Predictions of a model fitted to DFT for known or invented materials.

Compound	Symmetry	System	Theory	Remark	Result
LuAl<sub>3</sub>C<sub>3</sub> (11-20) surface	R3m	from the bulk band edges	ML-r2SCAN	-	IP 4.3 eV
Mo<sub>2</sub>N(101)/Sr(111) interface	-	-	ML-r2SCAN+rVV10	this method failed a lab check	ideal work of separation 2.0 J m⁻²
MgCuAuGa	F-43m	-	ML-r2SCAN	-	modulus of rigidity 25 GPa
antimony(V) fluoride (SbF<sub>5</sub>)	C2/c	-	ML-r2SCAN+rVV10	without LO-TO splitting	top zone-centre optical mode 732 1/cm
Zn<sub>0.375</sub>Hg<sub>0.625</sub>Te/CdSe interface, (110) orientation, at the in-plane lattice constant of CdTe	-	-	ML-HSE06+SOC	this method failed a lab check	valence band offset E<sub>v</sub>(Hg<sub>0.625</sub>Zn<sub>0.375</sub>Te) − E<sub>v</sub>(CdSe) 0.8 eV
C<sub>15</sub>H<sub>13</sub>N<sub>3</sub> (100) surface	P-1	-	an ML model of the study of adsorption in HSE06+D4 (starting from r2SCAN's structures)	-	HSE06-D4 adsorption energy of CO -0.2 eV
Sc<sub>3</sub>As<sub>2</sub>Te	P-3m1	-	ML-r2SCAN	-	formation energy per atom -1.6 eV/atom
TlCr<sub>4</sub>O<sub>2</sub>F<sub>15</sub>	C2/c	-	ML-HSE06	-	predicted electronic band gap 2.7 eV
Li<sub>9</sub>MgTe<sub>6</sub>H<sub>7</sub>	Cmcm	-	ML-r2SCAN	-	average electron effective mass 0.5 m0
Zn<sub>2</sub>SnTe<sub>4</sub>	P-42m	-	ML-HSE06	-	predicted electronic band gap 0.5 eV
amorphous Si62Y22Fe16 oxynitride with 59% N	-	-	ML-r2SCAN with HSE06's shift	a learned potential made the glass; this method failed a lab check	predicted Tauc gap 3.8 eV
Ga<sub>0.0625</sub>Al<sub>0.9375</sub>Sb/InP<sub>0.9375</sub>As<sub>0.0625</sub> interface, (001) orientation, at the in-plane lattice constant of InAs	-	-	ML-HSE06+SOC	this method failed a lab check	conduction band offset E<sub>c</sub>(InAs<sub>0.0625</sub>P<sub>0.9375</sub>) − E<sub>c</sub>(Al<sub>0.9375</sub>Ga<sub>0.0625</sub>Sb) -1.0 eV
Nd2Cd6S9	P31m	-	ML-r2SCAN+rVV10	-	directionally averaged lattice thermal conductivity κ<sub>l</sub> at 300 K for a monoisotopic composition (Peierls–Boltzmann equation, r2SCAN) 2.4 W m-1 K-1
iron(III) arsenate (FeAsO<sub>4</sub>)	C2/c	oxygen self-interstitial (O<sub>i</sub>)	ML-HSE06	further charges may be stable	(0/-) charge transition level above the VBM 2.9 eV
amorphous Al56Sb32Ta12 oxide	-	-	ML-r2SCAN	a learned potential made the glass	ΔE<sub>form</sub> -2.6 eV/atom
HfZn<sub>4</sub>Mo<sub>3</sub>	P4mm	-	ML-r2SCAN	-	modulus of rigidity 73 GPa